# Neural-network predictions for known or invented materials

Crystal, Symmetry, System, Functional, Result
NiHf₁₁O₂₄, #2, -, ML-r²SCAN shifted to the HSE06 gap, refractive index at long wavelengths 2.22
Sr₂PuHfS₆, #12, -, ML-r2SCAN, distance to the next valence band of its spin 0.099 eV
Ba₅As₃H, #193, -, ML-r²SCAN+rVV10 and r²SCAN, hole polaron mass 0.339 m_e
Ag₂Th₃OF₁₂, #166, -, ML-r2SCAN, r2SCAN gap without the coupling 3.32 eV
Mn₂Zn₂InPbS₈, #74, -, ML-r2SCAN, isochoric specific heat at 298 K 0.396 J/(g K)
AgRh6Ga, P-1, -, ML-r2SCAN, reflectance (450 nm) 69.1 %
TaRh₂Pt₄, #12, -, ML-r2SCAN, daylight through a 10 nm film 13.6 %
AlZr₇Mo₈O₃₂, #31, -, ML-HSE06, lead of parallel spins over the best other order -1 meV per magnetic atom
Cs₆Mo₂O₈TeS, #4, -, ML-HSE06, estimated least direct gap 2.90 eV
RuCo6Al5, Cmmm, -, ML-r2SCAN, density 7.02 g/cm³
YGa₂AlS₆, #15, at 300 K, ML-r²SCAN+rVV10, lattice thermal conductivity in 100 nm grains 1.73 W/(m K)
VTcRh₆, #123, -, ML-r2SCAN, resistivity times mean free path along worst axis 8.6 ×10⁻¹⁶ Ω m²